Estimates, from a fitted model

Columns: ML-estimated enthalpy of formation [eV/at.]; ML-estimated bulk modulus [gigapascals]; ML-estimated average volume per atom [Å³]
SbTe: -0.12 38.0 32
Rb₀.₄K₀.₆AuF₄: -1.88 21.7 17.6
CaN₃Nd₂: -1.47 115 16.7
MoO₁₈Sr₃Tb₈: -3.50 136 14.4
MgWS₀.₄O₃.₆: -2.43 104 12.8
InNbNi₂: -0.25 160 14.5
C2/c Sm2O2(TeO4): -2.82 144 13.6
P63mc CaHBrO: -2.22 31.7 17.6
Ag₀.₂Cu₁.₇₆S: -0.24 79 16.0
Al₄H₁₆Zr: -0.07 20.6 10.8
Sm3Ti3InO12: -3.38 187 12.2
F₂Zr: -3.28 85 13.1
IrNa₄Se₄ (P2₁/c, monoclinic): -0.89 24.6 24
N₆Sn₂: 0.45 70 12.9
CeFeS₃ (Pnma, orthorhombic): -1.53 73 20
B₂Na₃Sb₃: -0.10 26.2 25
AsZn₂: -0.17 63 19.2
Ni₃O₆W: -1.65 180 10.3
MnPb9O20: -1.04 151 13.5
As₂Au: -0.02 100 20
I₁₂Yb₂Zn₃: -1.07 12.4 40
Br₃Eu: -2.03 23.8 30
Pd₀.₈₂₄₅S₂Sb₀.₁₄₅₅: -0.28 39.4 20
In₃Ti₅: -0.25 103 19.0
As₄Be₃Mo: -0.28 94 17.0
Nd₀.₀₃La₀.₉₇N₀.₈₂: -1.47 97 19.7
Gd3O4Cl: -3.65 102 16.8
BiP: -0.02 43.8 26
Sr2PbS4: -1.48 42.0 26
HfLi₂O₃: -3.09 104 10.2
Gd₄Ge₀.₄₅Sb₂.₅₅ (I4̄3d, cubic): -1.17 65 28
Br₅I₃ReTi: -0.69 11.6 34